CdMgO₃Zn in #36 by ML-r²SCAN+U => K0 124 GPa
P63/mmc MoTe2(0001) on Pnma ZrGe(001) by ML-r²SCAN+rVV10 (remark: this method failed a lab check) => ideal work of separation (W_sep) 0.74 J m⁻²
YBiAl2O6 in P21/m, Y migration by the vacancy mechanism, charge: 2, path: the easiest by ML-r²SCAN on a learned potential's paths => migration barrier 4.34 eV
LaO₄V in #141 by ML-r²SCAN+U (remark: without LO-TO splitting) => highest phonon wavenumber at q = 0 (without LO–TO splitting) 888 cm^-1
amorphous Al68As32 oxide by ML-r²SCAN+rVV10 (remark: a learned potential made the glass) => E 121 GPa
junction between Si and AlAs₀.₄₃₇₅P₀.₅Sb₀.₀₆₂₅, (110) orientation, at the in-plane lattice constant of GaAs by ML-HSE06 + SOC (remark: this method failed a lab check) => conduction-band edge of the second layer above that of the first layer 0.30 eV
single-layer WS₂ with a Ta₀.₉Si₀.₁O₂.₄₅ overlayer by ML-r²SCAN with hybrid band edges (remark: a learned potential made the glass; this method failed a lab check) => conduction-band edge of the insulator above that of the semiconductor 0.66 eV
AsHfRbSe in #11 by ML-r²SCAN => K0 47.1 GPa
B₄Co₅La₂ (010) in #69 by ML-r²SCAN => surface formation energy 1.60 J m⁻²
CdCu₂GeS₂Se₂ in #5, Cu_Cd by an ML model of the study of a defect (r²SCAN, against HSE06's band edges) (remark: further charges may be stable) => defect formation enthalpy at mid-gap EF under the growth conditions most favourable to the defect 0.22 eV
BiAlO3/CaHfO3 on LSAT(001) by an ML model of a dielectric-dependent hybrid + SOC (remark: this method failed a lab check) => valence-band edge of the first layer above that of the second layer 0.89 eV
Tl2SeBr4Cl2 in I4/mmm by ML-r²SCAN+D4 => predicted Eg 2.00 eV